Estimated by a model fitted to DFT

- rutile germanium(IV) oxide, molybdenum diffusing interstitially, triply positive: ML-estimated r²SCAN migration barrier 2.03 eV
- beta-Ga2O3 (C2/m), Re on Ga's site next to S on O's site: estimated HSE06 (remark: shallow levels aren't counted) transition level below conduction band (+5/+4) 3.33 eV
- rhombohedral lanthanum aluminium oxide, silicon–cadmium complex (Si_Al–Cd_La): ML-predicted HSE06 binding energy (positive if they attract) (Cd_La(-1) + Si_Al(+1) → Cd_La–Si_Al(0)) 0.28 eV
- 3C-carborundum, sulfur diffusing interstitially, singly positive: estimated HSE06 migration barrier 1.91 eV
- zircon-type hafnium(IV) silicate, nitrogen diffusing interstitially, singly positive: surrogate r²SCAN migration barrier 1.83 eV
- monoclinic HfO2 (P21/c), In on Hf's site next to Na on Hf's site: ML-HSE06 (remark: shallow levels aren't counted) transition level above valence band (-1/-2) 1.22 eV
- alpha-Al2O3 (R-3c), interstitial K next to interstitial vanadium (V, which isn't a vacancy): ML-estimated HSE06 binding energy (positive if they attract) (K_i(+1) + vanadium_i(-1) → K_i–vanadium_i(0)) 1.3 eV
- monoclinic zirconium(IV) oxide (#14), tantalum–manganese complex (Ta_Zr–Mn_Zr): estimated HSE06 (remark: shallow levels aren't counted) transition level above valence band (+3/+2) 0.39 eV
- Si (elemental silicon), migration of the Hf_Si–Va_Si pair, net charge 0: ML-estimated HSE06 migration barrier 2.4 eV
- rutile titanium(IV) oxide, lithium–gallium complex (Li_i–Ga_Ti): ML-estimated HSE06 binding energy (positive if they attract) (Ga_Ti(-1) + Li_i(+1) → Ga_Ti–Li_i(0)) 0.15 eV
- AlAs (aluminium arsenide), phosphorus–phosphorus complex (P_As–P_Al): ML-estimated HSE06 binding energy (positive if they attract) (P_Al(+2) + P_As(0) → P_Al–P_As(+2)) 0.12 eV
- wurtzite BeO (P63mc), I on O's site next to Ta on Be's site: surrogate HSE06 (remark: shallow levels aren't counted) transition level above valence band (-2/-3) 9.28 eV
- Ge (germanium), zinc–sulfur complex (Zn_Ge–S_Ge): surrogate HSE06 binding energy (positive if they attract) (S_Ge(+2) + Zn_Ge(-2) → S_Ge–Zn_Ge(0)) 1.73 eV
- GaN (gallium mononitride), manganese–cobalt complex (Mn_i–Co_i): surrogate HSE06 binding energy (positive if they attract) (Co_i(+1) + Mn_i(0) + e⁻ → Co_i–Mn_i(0)) 0.64 eV
- C (Fd-3m), Zn on C's site next to interstitial H: ML-estimated HSE06 binding energy (positive if they attract) (Zn_C(0) + H_i(0) → Zn_C–H_i(0)) 3.31 eV
- cuprite red copper oxide, phosphorus–chlorine complex (P_Cu–Cl_O): surrogate HSE06 binding energy (positive if they attract) (between neutral defects) 0.96 eV
- CaF2 (calcium difluoride) (#225), carbon–aluminum complex (C_Ca–Al_Ca): estimated HSE06 binding energy (positive if they attract) (Al_Ca(0) + C_Ca(-4) → Al_Ca–C_Ca(-4)) 2.31 eV
- rutile SnO2 (P42/mnm), Li on Sn's site next to interstitial H: surrogate HSE06 binding energy (positive if they attract) (Li_Sn(-3) + H_i(+1) → Li_Sn–H_i(-2)) 2.23 eV
- ordered Hf0.5Zr0.5O2 (#7), tantalum–lithium complex (Ta_Hf–Li_Hf), an ordered alloy: surrogate HSE06 binding energy (positive if they attract) (between neutral defects) 3.88 eV
- AlN (aluminium nitride), niobium–chlorine complex (Nb_Al–Cl_N): ML-predicted HSE06 binding energy (positive if they attract) (Fermi level at the conduction band's bottom) 1.99 eV
- 2H-moly disulfide (#194), oxygen–vacancy complex (O_i–Va_Mo): ML-estimated HSE06 binding energy (positive if they attract) (between neutral defects) 1.03 eV
- GaAs (gallium monoarsenide), sulfur–fluorine complex (S_As–F_As): estimated HSE06 (remark: shallow levels aren't counted) transition level below conduction band (+3/+1) 1.02 eV
- InGaZnO4 (indium gallium zinc oxide) (#10), yttrium–nitrogen complex (Y_Ga–N_O), an ordered alloy: surrogate HSE06 (remark: shallow levels aren't counted) transition level above valence band (+4/+2) 1 eV
- α-quartz SiO2 (P3221), F on O's site next to interstitial Cr: estimated HSE06 binding energy (positive if they attract) (between neutral defects) 2.1 eV
- zinc-blende ZnS (#216), fluorine–aluminum complex (F_i–Al_Zn): ML-predicted HSE06 (remark: shallow levels aren't counted) transition level below conduction band (+1/0) 3.35 eV
- ZnSe (zinc monoselenide), copper diffusing interstitially, doubly positive: surrogate HSE06 migration barrier 0.44 eV
- InP (F-43m), Au migration by the interstitial mechanism, zinc-blende, charge +1: ML-predicted r²SCAN migration barrier 0.7 eV
- 2H-WSe2 (P63/mmc), interstitial F next to interstitial H: surrogate HSE06 binding energy (positive if they attract) (F_i(-1) + H_i(+1) → F_i–H_i(0)) 0.75 eV
- hexagonal lanthanum sesquioxide, barium diffusing interstitially, doubly positive: ML-r²SCAN migration barrier 1.4 eV
- zinc-blende boron monoarsenide, barium diffusing interstitially, doubly positive: ML-r²SCAN migration barrier 1.63 eV
- bulk 2H-tungsten(IV) sulfide, germanium diffusing interstitially, net charge 0: estimated r²SCAN migration barrier 0.85 eV
- MgO (Fm-3m), As migration by the vacancy mechanism, rock-salt, on O's site, paired with a vacancy of O, charge -1: ML-r²SCAN migration barrier 4.79 eV